Properties predicted by machine learning for real and hypothetical materials (not first-principles results)

According to ML-r2SCAN+rVV10, amorphous silicon magnesium oxynitride (Si₀.₈₆Mg₀.₁₄O₁.₃₅₃N₀.₃₃₈) (remark: a learned potential made the glass) has a formation energy of -2.52 eV/atom.